Approximate values from a learned model for materials that may not exist (not calculations).

We ran ML-r2SCAN+rVV10 on IrLa4 [Cmce, orthorhombic] and found that its E_coh (SOC) is 5.0 eV per atom.